Predictions of a model fitted to DFT for known or invented materials

| Formula | Space group | Method | Resistivity times mean free path along best axis [×10⁻¹⁶ Ω m²] |
|---|---|---|---|
| Bi3Cd2In4 | C2/m | ML-r2SCAN | 15 |
| Na3Bi4Te8 | P-3m1 | ML-r2SCAN+rVV10 | 42 |
| MgSc5Zn4 intermetallic | #123 | ML-r2SCAN | 14 |
| Ba8Sr16ZrSc7Ni8 | Cm | ML-r2SCAN | 48 |
| La18Ta10Rh5 intermetallic | #12 | ML-r2SCAN | 23 |
| BaSc12 intermetallic | #139 | ML-r2SCAN | 23 |
| Sr8Mg2Ag intermetallic | #12 | ML-r2SCAN | 27 |
| LaMg26ZrBe10Cu40 | Pmmm | ML-r2SCAN | 11 |